Values estimated by a neural network for possibly hypothetical materials (not first-principles results)

ML-r²SCAN predicts that Hf3TiAl3CoAgRh2 [P-6] has a cohesive energy (E_coh) of 5.44 eV per atom.
ML-r²SCAN gives AgZn(SO4)2 [C2/m] a cohesive energy (E_coh) of 4.08 eV per atom.
ML-r²SCAN gives Na2OsF7 [P-3] a cohesive energy (E_coh) of 4.10 eV per atom.
ML-r²SCAN gives Ba3Sr2Y4Mg3 [Pc] a cohesive energy (E_coh) of 2.56 eV per atom.
ML-r²SCAN predicts that YNi4Sb2 [I4/mcm] has a cohesive energy (E_coh) of 4.41 eV per atom.
ML-r2SCAN+rVV10 predicts that NaSc5Te6 [Pbcn] has a cohesive energy (E_coh) of 4.48 eV per atom.
ML-r²SCAN predicts that PdHg2Bi [P4/mmm] has a cohesive energy (E_coh) of 2.07 eV per atom.
ML-r²SCAN gives Ca2YZnGa3Au9 [I4/mmm] a cohesive energy (E_coh) of 3.59 eV per atom.
ML-r²SCAN predicts that Pd12Ir6Te [R-3] has a cohesive energy (E_coh) of 4.88 eV per atom.
ML-r²SCAN gives La4LuBiV6O24 [F222] a cohesive energy (E_coh) of 6.37 eV per atom.
ML-r²SCAN predicts that Zr2Cu3Zn [P6_3/mmc] has a cohesive energy (E_coh) of 4.27 eV per atom.
ML-r2SCAN+rVV10 gives Rb3Ba2CaS6 [C2/m] a cohesive energy (E_coh) of 3.92 eV per atom.
ML-r²SCAN predicts that Ca3NdY3Sc4S11 [P-6m2] has a cohesive energy (E_coh) of 5.46 eV per atom.
ML-r2SCAN+rVV10 gives Li2MgZrO4 [Imm2] a cohesive energy (E_coh) of 5.78 eV per atom.
ML-r²SCAN gives Sr3Ga2SnRu3O14 [P321] a cohesive energy (E_coh) of 5.21 eV per atom.
ML-r²SCAN gives RhMg2O2(AsO4) [Cmcm] a cohesive energy (E_coh) of 4.79 eV per atom.
ML-r2SCAN+rVV10 gives AcBPH3Br6 [P1] a cohesive energy (E_coh) of 3.46 eV per atom.
ML-r²SCAN predicts that WRe2C [P-6m2] has a cohesive energy (E_coh) of 7.68 eV per atom.
ML-r²SCAN predicts that Na2LiVO4 [Pbca] has a cohesive energy (E_coh) of 4.87 eV per atom.
ML-r²SCAN predicts that TiNiAuIr [F-43m] has a cohesive energy (E_coh) of 5.37 eV per atom.
ML-r²SCAN gives Sc10Al3Sn3 [Cc] a cohesive energy (E_coh) of 4.34 eV per atom.
ML-r2SCAN+rVV10 gives BiNi [Cmcm] a cohesive energy (E_coh) of 3.59 eV per atom.
ML-r2SCAN+rVV10 predicts that NiV2Te5 [Cmcm] has a cohesive energy (E_coh) of 3.77 eV per atom.
ML-r²SCAN gives Mn2Os3O8 [C2/c] a cohesive energy (E_coh) of 5.47 eV per atom.